Estimated by a model fitted to DFT

Task: estimate the surrogate HSE06 result for selenium replacing an oxygen atom next to substitutional tantalum on the hafnium sublattice in monoclinic HfO2 (remark: shallow levels aren't counted).
Answer: location of ε(+5/+3) above the valence band edge 0.94 eV

Q: What does surrogate HSE06 give for the Hf_Al-Li_i complex in wurtzite AlN (remark: shallow levels aren't counted)?
A: The transition level above valence band (+1/0) is 4.54 eV.

Q: What does ML-predicted HSE06 give for C on O's site next to interstitial vanadium (V, which isn't a vacancy) in alpha-Al2O3 (R-3c) (remark: shallow levels aren't counted)?
A: The ε(3+/2+) − E_v is 1.88 eV.

Q: What does ML-estimated HSE06 give for the nearest-neighbour configuration of N substituting for Ge and the F interstitial in diamond-cubic Ge (Fd-3m) (remark: shallow levels aren't counted)?
A: The E(0/-2) − E_VBM is 0.75 eV.

Task: estimate the ML-predicted HSE06 result for In on Zn's site next to interstitial Be in wurtzite ZnO (P63mc) (remark: shallow levels aren't counted).
Answer: +3/+1 level, VBM-referenced 2.27 eV

Task: estimate the surrogate HSE06 result for Ag at an In site paired with substitutional C on the O sublattice in bixbyite In2O3 (Ia-3) (remark: shallow levels aren't counted).
Answer: transition level above valence band (+4/+2) 1.65 eV

Q: What does ML-predicted HSE06 give for the first-neighbour pair formed by Ti on the Al sublattice and substitutional W on the La site in rhombohedral LaAlO3 (R-3c) (remark: shallow levels aren't counted)?
A: The -1/-2 charge-state transition energy above the VBM is 4.9 eV.

Q: What does ML-HSE06 give for a single Cu interstitial with C at an interstitial site as its nearest neighbour in silicon (remark: shallow levels aren't counted)?
A: The position of the 0/-1 level above the VBM is 0.8 eV.